Surrogate-model predictions

| Crystal | Symmetry | System | Theory | Remark | Result |
|---|---|---|---|---|---|
| 4H-SiC | - | pair made of a vanadium interstitial defect and substitutional P on the Si site | ML-predicted HSE06 | - | binding energy (positive if they attract) (between neutral defects) 1.15 eV |
| monoclinic HfO2 | P21/c | In on Hf's site next to interstitial K | estimated HSE06 | - | binding energy (positive if they attract) (between neutral defects) 5.53 eV |
| diamond-cubic Ge | Fd-3m | Si on Ge's site next to interstitial Cu | surrogate HSE06 | - | binding energy (positive if they attract) (Si_Ge(0) + Cu_i(+1) → Si_Ge–Cu_i(+1)) 0.04 eV |
| low quartz (SiO2) | - | nearest-neighbor v_Si–Sn_Si pair | ML-HSE06 | shallow levels aren't counted | transition level above valence band (0/-1) 3.19 eV |
| diamond cubic Si | No. 227 | pair made of a vanadium interstitial defect and the Si self-interstitial | ML-HSE06 | - | binding energy (positive if they attract) (between neutral defects) 2.46 eV |
| HfSiO4 | I41/amd | As on Hf's site next to a vacancy of Si | surrogate HSE06 | - | binding energy (positive if they attract) (As_Hf(+1) + v_Si(0) → As_Hf–v_Si(+1)) 0.98 eV |
| hexagonal GaN | - | nearest-neighbor P_N–La_Ga pair | ML-HSE06 | - | binding energy (positive if they attract) (La_Ga(+1) + P_N(+1) + 2 h⁺ → La_Ga–P_N(+4)) 0.77 eV |
| m-ZrO2 | - | nearest-neighbor Mn_i–Nb_Zr pair | estimated HSE06 | - | binding energy (positive if they attract) (Nb_Zr(+1) + Mn_i(+1) → Nb_Zr–Mn_i(+2)) 0.1 eV |
| hexagonal La2O3 | P-3m1 | Br on O's site next to Y on La's site | ML-HSE06 | - | binding energy (positive if they attract) (Br_O(+3) + Y_La(0) → Br_O–Y_La(+3)) 0.43 eV |
| rock-salt MgO | - | pair made of a vanadium interstitial defect and substitutional Be on the Mg site | surrogate HSE06 | shallow levels aren't counted | transition level below conduction band (-1/-2) 0.01 eV |
| wurtzite AlN | No. 186 | nearest-neighbor Ti_Al–Mo_Al pair | ML-HSE06 | shallow levels aren't counted | transition level above valence band (+3/+2) 1.33 eV |
| h-BN | - | nearest-neighbor v_N–N_B pair | ML-HSE06 | - | binding energy (positive if they attract) (N_B(0) + v_N(-1) → N_B–v_N(-1)) 3.28 eV |
| rhombohedral AlLaO3 | - | nearest-neighbor Mn_i–B_La pair | ML-predicted HSE06 | - | binding energy (positive if they attract) (B_La(-1) + Mn_i(0) → B_La–Mn_i(-1)) 2.56 eV |
| tetragonal rutile SnO2 | - | nearest-neighbor Ni_i–Al_Sn pair | ML-estimated HSE06 | shallow levels aren't counted | transition level above valence band (+1/0) 2.48 eV |
| sapphire (Al2O3) | - | nearest-neighbor K_i–Hf_Al pair | ML-predicted HSE06 | - | binding energy (positive if they attract) (Hf_Al(-1) + K_i(+1) → Hf_Al–K_i(0)) 1.46 eV |
| B4 ZnO | - | nearest-neighbor La_Zn–Al_Zn pair | ML-HSE06 | - | binding energy (positive if they attract) (Fermi level at the valence band's top) -0.38 eV |
| monoclinic Ga2O3 | - | nearest-neighbor Co_i–Be_Ga pair | surrogate HSE06 | shallow levels aren't counted | transition level below conduction band (+1/0) 1.06 eV |
| C | Fd-3m | B on C's site next to interstitial H | ML-predicted HSE06 | - | binding energy (positive if they attract) (B_C(-1) + H_i(+1) → B_C–H_i(0)) 2.07 eV |
| zinc-blende GaAs | No. 216 | nearest-neighbor Cu_i–Te_As pair | surrogate HSE06 | - | binding energy (positive if they attract) (between neutral defects) 0.54 eV |